Q: What does ML-r2SCAN meta-GGA give for Zr4Al2Ni3S11 (P2221) (temperature: 300)?
A: The direction-averaged phonon thermal conductivity of the isotopically pure crystal at room temperature from the Boltzmann transport equation with r2SCAN is 3.5 W/m·K.

Q: What does ML-r2SCAN+rVV10 give for Pd$_{3}$Te$_{2}$S$_{8}$ (P-3m1, No. 164) (for T = 300 K)?
A: The isotope-pure lattice thermal conductivity (LTC) is 2.07 W/m·K.

Task: estimate the ML-r2SCAN+D4 result for LaTiAlSe4 (P21) (temperature: 300).
Answer: direction-averaged phonon thermal conductivity of the isotopically pure crystal at room temperature from the Boltzmann transport equation with r2SCAN 1.40 W/m·K

Q: What does ML-r2SCAN meta-GGA give for ScAgF$_{5}$ (P-1, No. 2) (for T = 300 K)?
A: The isotope-pure lattice thermal conductivity (LTC) is 2.32 W/m·K.

Q: What does ML-r2SCAN+rVV10 give for SnGa$_{4}$Sb$_{2}$Se (P-1, No. 2)?
A: The direction-averaged phonon thermal conductivity of the isotopically pure crystal at room temperature from the Boltzmann transport equation with r2SCAN is 8.8 W/m·K.

Q: What does ML-r2SCAN+rVV10 give for HfLiNaTe$_{3}$ (R-3c, No. 167) (temperature: 300)?
A: The direction-averaged phonon thermal conductivity of the isotopically pure crystal at room temperature from the Boltzmann transport equation with r2SCAN is 1.24 W/m·K.

Task: estimate the ML-r2SCAN meta-GGA result for ZnLaB$_{3}$TeO$_{9}$ (P-1, No. 2) (temperature: 300).
Answer: direction-averaged phonon thermal conductivity of the isotopically pure crystal at room temperature from the Boltzmann transport equation with r2SCAN 2.26 W/m·K

Task: estimate the ML-r2SCAN meta-GGA result for SrSe$_{2}$O$_{5}$ (P-1, No. 2) (for T = 300 K).
Answer: isotope-pure lattice thermal conductivity (LTC) 1.31 W/m·K

Q: What does ML-r2SCAN+rVV10 give for Cs3BaSrPaTe6 (P1) (at 300 K)?
A: The isotope-pure lattice thermal conductivity (LTC) is 0.68 W/m·K.

Task: estimate the ML-r2SCAN meta-GGA result for HfBa$_{2}$O$_{4}$ (I4$_{1}$/acd, No. 142) (for T = 300 K).
Answer: isotope-pure lattice thermal conductivity (LTC) 3.19 W/m·K

Task: estimate the ML-r2SCAN+rVV10 result for C5H9N2O8Y (C2221) (temperature: 300).
Answer: direction-averaged phonon thermal conductivity of the isotopically pure crystal at room temperature from the Boltzmann transport equation with r2SCAN 1.28 W/m·K

Task: estimate the ML-r2SCAN+rVV10 result for Ga$_{2}$Bi$_{4}$O$_{9}$ (P-3c1, No. 165).
Answer: direction-averaged phonon thermal conductivity of the isotopically pure crystal at room temperature from the Boltzmann transport equation with r2SCAN 1.66 W/m·K

Task: estimate the ML-r2SCAN+rVV10 result for ordered GeTe$_{0.2}$S$_{0.8}$ (Cmc2$_{1}$, No. 36).
Answer: direction-averaged phonon thermal conductivity of the isotopically pure crystal at room temperature from the Boltzmann transport equation with r2SCAN 3.14 W/m·K

Task: estimate the ML-r2SCAN meta-GGA result for defect chalcopyrite Al$_{2}$ZnTe$_{4}$.
Answer: direction-averaged phonon thermal conductivity of the isotopically pure crystal at room temperature from the Boltzmann transport equation with r2SCAN 6.3 W/m·K

Task: estimate the ML-r2SCAN+U result for MnSiO$_{4}$ (Cmmm, No. 65) (for T = 300 K).
Answer: isotope-pure lattice thermal conductivity (LTC) 60 W/m·K

Task: estimate the ML-r2SCAN+U result for TiMnMg$_{2}$O$_{6}$ (P2$_{1}$/c, No. 14) (for T = 300 K).
Answer: isotope-pure lattice thermal conductivity (LTC) 6.3 W/m·K